formula; method; conduction band offset E_c(film) − E_c(substrate) [eV]
Pa-3 SrN2O6(100) on P-4m2 AlInAs2(100) [zincblende (110)]; ML-r2SCAN+rVV10 with HSE06 band edges; -0.1